Estimates for ideal, clean interfaces

Crystal & Theory & Work of separation [J/m²] \\
\hline
C2/m MgV2O6(001) on F-43m AlP(110) & ML-predicted r2SCAN+rVV10 & 0.71 \\
SrF$_{2}$(110)/BiFeO$_{3}$(11$\bar{2}$0) & ML-predicted r2SCAN+rVV10 & 1.03 \\